# Neural-network predictions

ML-HSE06+D3 gives Ho3Al5O12 garnet (remark: without LO-TO splitting) an ω_max(Γ) of 883 1/cm.
ML-HSE06 + spin-orbit coupling gives Zn0.125Cd0.875S/InP on Hg0.375Mg0.625S(001) (remark: this method failed a lab check) a conduction band offset of InP with respect to Zn0.125Cd0.875S of 0.2 eV.
ML-RPBE gives a (10-1)-oriented surface of Hf5YN6 (space group C2/m) a ΔE_O (RPBE) of -1.2 eV.
ML-r2SCAN+rVV10 gives Al4Sb3P (space group I-42m) an isotopically pure average lattice thermal conductivity at 300 K (r2SCAN, BTE) of 35 W/(m K).
ML-r2SCAN+U and HSE06 predicts that NiSbAsO4 (space group Pbam) has a static dielectric constant κ of 10.
ML-r²SCAN predicts that MnCuZn2 (space group I4/mmm) has a shear modulus G of 47 GPa.
ML-r2SCAN+rVV10 with HSE06 band edges gives the VTe2/1L Sb2Te3 junction (remark: this method failed a lab check) an electron injection barrier of 0.3 eV.
ML-r²SCAN predicts that BaSe (barium selenide) (space group Fm-3m) has a shear modulus G of 23 GPa.
ML-r²SCAN gives Mg3Pt3Ga2 (space group R3m) a predicted band gap of 0.0 eV.
ML-r²SCAN predicts that Ba2NiRuTe6 (space group Amm2) has a plasma energy of 2.2 eV.
ML-r²SCAN gives the (111) surface of CoZn3 (space group Pm-3m) an energy of adsorption of H2O (r²SCAN meta-GGA) of -0.4 eV.
ML-r²SCAN gives a (011)-oriented surface of Zr3Pt11 (space group Immm) a surface formation energy of 2.0 J m-2.
ML-r2SCAN+rVV10 with HSE06 band edges gives P63/mmc Ru(10-10) on Fm-3m PbSe(100) (remark: this method failed a lab check) an electron injection barrier of -0.1 eV.
ML-r²SCAN predicts that MgV2Rh3 (space group P4/mmm) has a shear modulus G of 81 GPa.
ML-r²SCAN predicts that the Ga2AsSb(001)–Ti2Ga interface has an interface energy of 0.5 J m-2.
ML-r²SCAN predicts that a neutral H vacancy defect (Vac_H) in LiSn2O3(OH)3 (space group Cm) (H-rich regime) has a formation energy of 3.3 eV.